Machine-learning estimates, not calculations

Task: estimate the ML-r2SCAN+rVV10 result for a film of cubic NbC(100) on cubic TaN(100).
Answer: separation work 3.5 J/m2

Task: estimate the ML-r2SCAN+rVV10 result for a film of cubic Au(100) on cubic HfMo₂(111).
Answer: separation work 4.2 J/m2

Task: estimate the ML-r2SCAN+rVV10 result for a film of hexagonal Ta₂GaC(0001) on orthorhombic Rb₂PtS₂(011) (remark: this method failed a lab check: work of separation).
Answer: separation work 0.6 J/m2

Task: estimate the ML-r2SCAN+rVV10 result for a film of tetragonal TiAl₃(001) on tetragonal ZnSiAs₂(100) (remark: this method failed a lab check: work of separation).
Answer: separation work 2 J/m2

Q: What does ML-r2SCAN+rVV10 give for a film of hexagonal PdTe(101̄0) on tetragonal BiOBr(001) (remark: this method failed a lab check: work of separation)?
A: The separation work is 0.2 J/m2.

Task: estimate the ML-r2SCAN+rVV10 result for I4/mcm Ta2Si(112) on P-3m1 ZrS2(0001) (remark: this method failed a lab check: work of separation).
Answer: separation work 1.9 J/m2

Task: estimate the ML-r2SCAN+rVV10 result for C2/m Lu2Si2O7(010) on R-3m AgScO2(01-12).
Answer: separation work 1.5 J/m2

Q: What does ML-r2SCAN+rVV10 give for a film of cubic Cu(100) on trigonal BaMg₂As₂(0001) (remark: this method failed a lab check: work of separation)?
A: The separation work is 1.5 J/m2.

Task: estimate the ML-r2SCAN+rVV10 result for W(110) bonded to Ta-terminated ε-TaN-structured TaN(0001) (remark: this method has passed no lab check, and failed one on pairs that react).
Answer: ideal work of separation (W_sep) 6.3 J/m2

Task: estimate the ML-r2SCAN+rVV10 result for Fm-3m Fe3Al(100) on Fm-3m HoAs(100).
Answer: separation work 2.8 J/m2

Q: What does ML-r2SCAN+rVV10 give for a film of orthorhombic Ru₂Si(001) on hexagonal Hf(0001)?
A: The separation work is 5.1 J/m2.

Task: estimate the ML-r2SCAN+rVV10 result for a film of hexagonal Sm(0001) on monoclinic MoTe₂(001).
Answer: separation work 2 J/m2

Q: What does ML-r2SCAN+rVV10 give for a film of cubic Cu₃TaS₄(110) on monoclinic Bi₂In₄S₉(001)?
A: The separation work is 0.7 J/m2.

Q: What does ML-r2SCAN+rVV10 give for a film of cubic Rh(100) on cubic SrCl₂(111) (remark: this method failed a lab check: work of separation)?
A: The separation work is 0.7 J/m2.

Task: estimate the ML-r2SCAN+rVV10 result for P21/m Ta2Se3(10-1) on P-4m2 HgCdTe2(001) [zincblende (100)] (remark: this method failed a lab check: work of separation).
Answer: separation work 0.3 J/m2

Q: What does ML-r2SCAN+rVV10 give for a film of tetragonal Hf₅Te₄(100) on trigonal PdTe₂(0001)?
A: The separation work is 0.7 J/m2.

Task: estimate the ML-r2SCAN+rVV10 result for R-3m Bi(0001) on Fm-3m K2Se(111) (remark: this method failed a lab check: work of separation).
Answer: separation work 0.2 J/m2

Task: estimate the ML-r2SCAN+rVV10 result for Li(110) bonded to Pd₂Si(101̄1) (remark: this method has passed no lab check, and failed one on pairs that react).
Answer: ideal work of separation (W_sep) 2.3 J/m2

Task: estimate the ML-r2SCAN+rVV10 result for a film of tetragonal MoO₂(100) on monoclinic Ta₆S(100).
Answer: separation work 2.5 J/m2

Q: What does ML-r2SCAN+rVV10 give for a film of tetragonal Cr₅B₃(101) on hexagonal Dy(101̄0)?
A: The separation work is 4.2 J/m2.

Q: What does ML-r2SCAN+rVV10 give for a film of tetragonal W₂B(211) on rhombohedral Cs₂O(101̄4) (remark: this method failed a lab check: work of separation)?
A: The separation work is 1.5 J/m2.

Q: What does ML-r2SCAN+rVV10 give for I-42d AgAlSe2(101) on P4/nmm NaMgAs(001)?
A: The separation work is 0.5 J/m2.

Q: What does ML-r2SCAN+rVV10 give for Ca(001) bonded to MoB₂(101̄4) (remark: this method has passed no lab check, and failed one on pairs that react)?
A: The ideal work of separation (W_sep) is 2.3 J/m2.

Task: estimate the ML-r2SCAN+rVV10 result for a film of cubic TaIr₃(111) on hexagonal MnAs(101̄0).
Answer: separation work 2.9 J/m2